Output of a DFT surrogate for real and hypothetical materials (not first-principles results)

crystal, symmetry, case, method, remark, result
SrTi(LaO3)2, Cc, "(33-1) surface, from the bulk band edges", ML-r²SCAN, -, ionization potential (IP) 5.61 eV
Sc3YN, "Pm-3m, no. 221", -, ML-r²SCAN, -, G 59 GPa
Zn(NH3)CO3, "Pna21, no. 33", (010)-oriented surface, ML-r2SCAN+rVV10, -, γ_surf 0.44 J/m^2
AlAs0.0625Sb0.9375/InSb on InP(001), -, -, ML-HSE06 with spin–orbit coupling, this method failed a lab check, valence-band offset (first layer minus the second layer) -0.77 eV
strontium cyanate (SrC2O2N2), "R3c, no. 161", (20-25)-oriented surface, ML-r²SCAN, -, ionization potential (IP) 5.74 eV
Ca2LaMgS4, "P2/m, no. 10", -, ML-r²SCAN, -, intraband plasma frequency 2.99 eV
monoclinic La2Si2O7(011)/rhombohedral ZnTiO3(10-14) interface, -, -, ML-r2SCAN+rVV10 with HSE06 band edges, -, valence-band offset (film minus the substrate) 0.64 eV
Sr0.5Ca0.5Zr0.25Ti0.75O3/K0.5Ag0.5Ta0.25Nb0.75O3 heterojunction on LaScO3(001), -, -, an ML model of a dielectric-dependent hybrid with spin–orbit coupling, this method failed a lab check, valence-band offset (first layer minus the second layer) -0.28 eV
Ba2ZnTaO6, Fm-3m, (110) surface, ML-r²SCAN, -, electron work function 6.08 eV
thorium dinitride (ThN2), "Pnma, no. 62", (210)-oriented surface, ML-RPBE, -, RPBE Ead(OH) -0.80 eV
amorphous tellurium-sulfur (21 at.% Te and 79 at.% S), -, -, ML-r2SCAN+D3, a learned potential made the glass, formation energy per atom 0.08 eV/atom
Lu2PtO4, "Cmce, no. 64", (111)-oriented surface, ML-r²SCAN, -, γ_surf 1.38 J/m^2
Li3BN2, P21/c, C on N's site, ML-r2SCAN with HSE06 band edges, further charges may be stable, E(0/-1) - E_VBM 1.80 eV
La2WN4, P21/c, -, ML-r²SCAN, -, effective hole mass 2.45 mₑ
brownmillerite Ba2In2O5(100)/tetragonal SnO2(101) interface, -, -, ML-r2SCAN+rVV10 with HSE06 band edges, -, valence-band offset (film minus the substrate) 2.41 eV
K6UO6, "R-3m, no. 166", "paired K-on-U and U-on-K antisites, charge: 0", ML-r²SCAN, -, swap energy ΔE_swap for two nearby atoms 4.73 eV
TaPO5, "Cc, no. 9", -, ML-r2SCAN+U+rVV10, -, static εr 13.6
LiTiNb11AlRe2, "P1, no. 1", (11-2)-oriented surface, ML-r²SCAN, -, adsorption energy E_ads of F at the r2SCAN level -2.45 eV
Cu3AuGa, "Pmma, no. 51", -, ML-r²SCAN, -, intraband plasma frequency 7.08 eV
Tl2PbCu(PO2)6, "Fmmm, no. 69", -, ML-r2SCAN and HSE06, -, static εr 12.4
La2Mn2Si2N, "I4/mmm, no. 139", -, ML-r²SCAN, -, E_form -0.88 eV/atom
LiNiMn7Te12, "P4mm, no. 99", -, ML-r²SCAN, -, G 15.2 GPa
CaIrF6, "C2/m, no. 12", -, ML-r2SCAN+rVV10, -, effective hole mass 15.7 mₑ
Nb3Pt on a HfO2 substrate, -, -, ML-r²SCAN, a learned potential made the glass; this method failed a lab check, eWF 3.82 eV
Ru2AlBi4, "I4/mmm, no. 139", -, ML-r²SCAN, -, incompressibility 79 GPa
Cs9Pd2C4I5, "C2/m, no. 12", -, ML-r2SCAN+rVV10, -, incompressibility 16.9 GPa
interface between V2C and AlGaN2(000-1), -, -, ML-r2SCAN with HSE06 band edges, this method failed a lab check, Schottky barrier height for electrons 1.55 eV
ZnCl3, "C2, no. 5", -, ML-r2SCANh, -, static εr 4.89
InPS, "Pnma, no. 62", -, ML-r²SCAN, -, static εr 12.0
interface between YPt2 and β-Ga2O3(100), -, -, ML-r2SCAN with HSE06 band edges, this method failed a lab check, Schottky barrier height for electrons 0.27 eV
Nd2BiO2, I4/mmm, (103) surface, ML-RPBE, -, E_ads(N) from RPBE 0.63 eV
sodium perchlorate (NaClO4), "Pm, no. 6", -, ML-r²SCAN, without LO-TO splitting, top zone-centre optical mode 1174 cm-1